Neural-network predictions for possibly hypothetical materials (not first-principles results):

[ML-G0W0 with spin-orbit coupling] rhombohedral InSiTe (space group R-3m): predicted bandgap energy = 1.00 eV
[ML-DFT-HSE06] CsIn3S3 (space group Pnnm): predicted bandgap energy = 1.97 eV
[ML-DFT-HSE06] monoclinic SrMgCl2F2 (space group P2/c): predicted bandgap energy = 7.11 eV
[ML-DFT-HSE06] orthorhombic Sr2GeSe2S2 (space group Ama2): predicted bandgap energy = 3.12 eV
[ML-DFT-HSE06] hexagonal Sr2IrO4 (distrontium iridium tetroxide) (space group P-62m): predicted bandgap energy = 0.84 eV
[ML-DFT-HSE06] orthorhombic La5Pb3I (space group Cmmm): predicted bandgap energy = 0.00 eV
[ML-DFT-HSE06] Ce2Al2In2Cu2Te9 (space group P-1): predicted bandgap energy = 1.23 eV
[ML-DFT-HSE06] cubic AgY2Se4 (space group Fd-3m): predicted bandgap energy = 0.00 eV
[ML-DFT-HSE06] CdAlSbS (space group Pca21): predicted bandgap energy = 1.87 eV
[ML-DFT-HSE06] monoclinic CoSbTi2O8 (space group C2/m): predicted bandgap energy = 2.67 eV
[ML-DFT-HSE06] hexagonal Nd3ErCu4SnS10 (space group P6_3) (remark: 4f levels left out): predicted bandgap energy = 2.20 eV
[ML-DFT-HSE06] orthorhombic ZnIn3GeAsS5 (space group Pnnm): predicted bandgap energy = 1.52 eV
[ML-DFT-HSE06] trigonal Rb6PtS4O6F4 (space group P-3): predicted bandgap energy = 3.80 eV
[ML-DFT-HSE06] triclinic C14H14IN3O2 (space group P-1): predicted bandgap energy = 3.35 eV
[ML-DFT-HSE06] orthorhombic Ba7Ga4As9 (space group Pmmn): predicted bandgap energy = 0.00 eV
[ML-DFT-HSE06] triclinic YbBi2O4Br (space group P1): predicted bandgap energy = 3.30 eV
[ML-DFT-HSE06] hexagonal VFeSe2S2 (space group P-6m2): predicted bandgap energy = 0.00 eV
[ML-DFT-HSE06] trigonal ordered Cs0.5K0.5CdP (space group P-3m1): predicted bandgap energy = 1.06 eV
[ML-DFT-HSE06] monoclinic Mg2MnSb2 (space group C2/m): predicted bandgap energy = 0.48 eV
[ML-DFT-HSE06] orthorhombic ScNb4Te8 (space group Pmmm): predicted bandgap energy = 0.00 eV
[ML-DFT-HSE06] cubic PdSbSe (space group P2_13): predicted bandgap energy = 0.00 eV
[ML-DFT-HSE06] Al2GeSiS6 (space group Cc): predicted bandgap energy = 3.43 eV
[ML-DFT-HSE06] monoclinic Sr3BiMn2Hf2O12 (space group C2/m): predicted bandgap energy = 1.66 eV
[ML-DFT-HSE06] monoclinic Ti4CSe2S (space group P2/m): predicted bandgap energy = 0.00 eV
[ML-DFT-HSE06] Ca2MgSbN (space group P4/mmm): predicted bandgap energy = 0.04 eV
[ML-DFT-HSE06] Cs2KCa2PaF12 (space group P63/m): predicted bandgap energy = 6.59 eV
[ML-DFT-HSE06] orthorhombic InAgUSe3 (space group Cmcm): predicted bandgap energy = 1.53 eV
[ML-DD-RSH-CAM with spin-orbit coupling] Mg2NF (space group R-3m): predicted bandgap energy = 4.72 eV
[ML-HSEsol] tetragonal BaAgScSb2 (space group I-4m2): predicted bandgap energy = 0.56 eV
[ML-DFT-HSE06] Sr2Lu3CoCuO9 (space group P21/c): predicted bandgap energy = 3.01 eV
[ML-DFT-HSE06] trigonal ordered Cs0.5Rb0.5PbAs (space group P3m1): predicted bandgap energy = 0.70 eV
[ML-DFT-HSE06] TaMn6Se11 (space group P3m1): predicted bandgap energy = 0.00 eV